Within ML-r²SCAN and r²SCAN+rVV10, the thallium aluminum sulfide Tl3AlS3 [#11] is found to have a static k value of 25.8. Within ML-r2SCAN, Hg2S2O7 [#3] is found to have a static k value of 8.9. Within ML-r²SCAN+rVV10, HgZnSe2 [P-4m2] is found to have a static k value of 16.5. Li4GaAl3O8 [P-1] was studied in ML-r²SCAN, with HSE06's ε∞, where its static k value equals 9.4. Within ML-r²SCAN, with PBEsol+U's ε∞, the magnesium chromium niobium oxide Mg2CrNbO6 [#194] is found to have a static k value of 22.1. the scandium niobium oxide ScNbO4 [#15] was studied in ML-PBEsol, where its static k value equals 31.2. Ni3HfO5 [Pmma] was studied in ML-r2SCAN, where its static k value equals 15.4. Cs2KAsCl6 [#225] was studied in ML-r²SCAN and r²SCAN+rVV10, where its static k value equals 8.8. Within ML-r2SCAN, the copper gallium aluminum selenide Cu2GaAlSe4 [#7] is found to have a static k value of 10.0. PdSe2O7 [P21/c] was studied in ML-r²SCAN and HSE06, where its static k value equals 6.21. K6Ti2Co3Br6F12 [#14] was studied in ML-r²SCAN+U+rVV10 and HSE06, where its static k value equals 7.3. Within ML-r2SCAN, Li3B3Te2O12 [Ia-3d] is found to have a static k value of 9.3. the lithium thallium sulfide LiTlS2 [#164] was studied in ML-r²SCAN and r²SCAN+rVV10, where its static k value equals 27.5. Ti3SiO6 [#1] was studied in ML-HSE06, where its static k value equals 14.2. Within ML-r²SCAN+U and HSE06, the nickel hafnium oxide NiHfO3 [#148] is found to have a static k value of 14.1. Within ML-r2SCAN, the copper molybdenum oxide CuMoO3 [#148] is found to have a static k value of 26.4. Sc2AlSn3HO11 [#2] was studied in ML-r2SCAN, where its static k value equals 12.9. Within ML-r2SCAN, the calcium zirconium oxide Ca6ZrO8 [#225] is found to have a static k value of 12.9. Within ML-r2SCAN, KTl(SH)2 [#87] is found to have a static k value of 18.6. the sodium niobium bismuth oxide NaNb2BiO7 [#71] was studied in ML-r2SCAN, where its static k value equals 129. Within ML-r2SCAN, ordered Hf0.5Zr1.5O3 [#148] is found to have a static k value of 19.2. GaF3 [Fd-3m] was studied in ML-r2SCAN, where its static k value equals 5.08. the francium arsenide FrAs2 [#12] was studied in ML-r²SCAN and r²SCAN+rVV10, where its static k value equals 9.5. Within ML-r²SCAN and r²SCAN+rVV10, C6H6AgClN4O4 [#2] is found to have a static k value of 5.16.